Surrogate-model predictions

ML-r2SCAN+rVV10 predicts that P-3m1 ThCu2P2(0001) on Ibam Ba2ZnBi2(110) has a work of separation of 0.75 J/m².